According to ML-r2SCAN, LaCrOSe$_2$ [C2/m, no. 12] has an elastic shear modulus of 53 GPa.
According to ML-HSE06, beta-pentalithium aluminate has a high-frequency dielectric constant ε$_∞$ of 2.58.